Predictions of a model fitted to DFT (not calculations).

ML-r²SCAN predicts that Sr₃Pd₂Au₄ (No. 12) has a plasma frequency of 4.1 eV.

ML-r²SCAN gives Ta₂VC₃ (No. 164) a plasma frequency of 4.6 eV.

ML-r²SCAN predicts that Cr₂RhTi (No. 119) has a plasma frequency of 3.1 eV.

ML-r²SCAN predicts that MgVB₄ (No. 55) has a plasma frequency of 2.2 eV.

ML-r²SCAN gives Ga₂Ag₄Al₃ (No. 64) a plasma frequency of 5.4 eV.

ML-r²SCAN gives InTe₂ (No. 205) a plasma frequency of 2.9 eV.

ML-r2SCAN+rVV10 predicts that Cs₅Bi₄ (No. 12) has a plasma frequency of 0.9 eV.

ML-r2SCAN+rVV10 predicts that MnCoTe₄ (No. 12) has a plasma frequency of 3.4 eV.

ML-r²SCAN predicts that Zr₁₀Ge₆C (No. 162) has a plasma frequency of 2.5 eV.

ML-r²SCAN predicts that YPtIn (No. 62) has a plasma frequency of 3.7 eV.

ML-r²SCAN gives Ba₂Er₄P₃Pd₃ (No. 99) a plasma frequency of 2.7 eV.

ML-r²SCAN predicts that Y7Ni2Zn (P4/mbm) has a plasma frequency of 1.6 eV.

ML-r²SCAN gives CaRuNi₅ (No. 123) a plasma frequency of 3.7 eV.

ML-r²SCAN gives Mn₄₂Zn₈NiSbAs₂₈ (No. 139) a plasma frequency of 1.6 eV.

ML-r2SCAN, from the Fermi surface predicts that CuSe (F-43m) has a mean plasma frequency of 6.0 eV.

ML-r²SCAN predicts that UY₄Sn₂ (No. 136) has a plasma frequency of 1.6 eV.

ML-r2SCAN+rVV10 predicts that Cu₂LaTe₃ (No. 11) has a plasma frequency of 2.5 eV.

ML-r²SCAN gives SrF₃V₂ (No. 12) a plasma frequency of 1.7 eV.

ML-r²SCAN gives Na3PaPu2Se6 (C2/m) a plasma frequency of 0.5 eV.

ML-r²SCAN gives Ca₂Zn₂Ga₃Pd₂Au₁₀ (No. 63) a plasma frequency of 4.4 eV.

ML-r²SCAN gives NbTi₂Cr (No. 189) a plasma frequency of 3.2 eV.

ML-r²SCAN gives ZrCu₄In₂ (No. 136) a plasma frequency of 3.8 eV.

ML-r²SCAN predicts that EuRh2Si (Pnma) has a plasma frequency of 2.1 eV.

ML-r²SCAN gives NbW₃Ni₂C₂ (No. 156) a plasma frequency of 3.5 eV.